# Surrogate-model predictions

When La2GaGe3 (Pmm2) is calculated with ML-r2SCAN, the product of resistivity and electron mean free path along the most favourable axis is 13.5 ×10⁻¹⁶ Ω m².